Values estimated by a neural network for possibly hypothetical materials (not simulated directly):

## orthorhombic praseodymium aluminate (Pnma, orthorhombic), T/K = 300
ML-DFT-r2SCAN results
lattice part of the thermal conductivity along c: 9.0 W/m·K